| Crystal | Symmetry | Functional | Cell volume per atom [Å^3/atom] |
|---|---|---|---|
| orthorhombic La-Pt-Cu compound La₅PtCu₂ | Pbam | ML-r²SCAN | 28.4 |